Estimated by a model fitted to DFT

Fe migration by the interstitial mechanism in TiO2 (space group P42/mnm) (rutile, charge 0) was studied in estimated hybrid DFT (HSE06), where its migration barrier equals 0.67 eV.
Within estimated hybrid DFT (HSE06), Se migration by the vacancy mechanism in SiO2 (space group P3221) (α-quartz, on O's site, paired with a vacancy of O, charge -2) is found to have a migration barrier of 5.23 eV.
Within ML-estimated hybrid DFT (HSE06), vacancy-mediated Ni diffusion on the C sublattice in SiC (space group F-43m) (3C, charge state +1) is found to have a migration barrier of 5.11 eV.
Diffusion of interstitial W in Si2N2O (space group Cmc2_1) (orthorhombic, charge state +1) was studied in ML-hybrid DFT (HSE06), where its migration barrier equals 0.82 eV.
Vacancy-mediated Re diffusion on the In sublattice in In2O3 (indium oxide) (space group Ia-3) (bixbyite, charge state -2) was studied in ML-estimated hybrid DFT (HSE06), where its migration barrier equals 3.05 eV.
Within surrogate DFT (r2SCAN), diffusion of interstitial Cd in InP (indium phosphide) (space group F-43m) (zinc-blende, charge state 0) is found to have a migration barrier of 0.83 eV.
Within surrogate DFT (r2SCAN), Li migration by the vacancy mechanism in TiC (space group Fm-3m) (rock-salt, on C's site, paired with a vacancy of C) is found to have a migration barrier of 4.37 eV.
Cl migration by the vacancy mechanism in Y2O3 (space group Ia-3) (bixbyite, on O's site, paired with a vacancy of O, charge -1) was studied in ML-estimated DFT (r2SCAN), where its migration barrier equals 3.05 eV.
Au migration by the interstitial mechanism in Cu2O (space group Pn-3m) (cuprite, charge -1) was studied in ML-predicted hybrid DFT (HSE06), where its migration barrier equals 0.49 eV.
Within ML-DFT (r2SCAN), diffusion of interstitial Zr in La2O3 (lanthanum oxide) (space group P-3m1) (hexagonal, charge state 0) is found to have a migration barrier of 1.17 eV.
Within estimated DFT (r2SCAN), diffusion of interstitial Pd in GaP (gallium phosphide) (space group F-43m) (zinc-blende, charge state 0) is found to have a migration barrier of 0.44 eV.
Within ML-hybrid DFT (HSE06), diffusion of interstitial He in AlAs (aluminum arsenide) (space group F-43m) (zinc-blende, charge state 0) is found to have a migration barrier of 0.92 eV.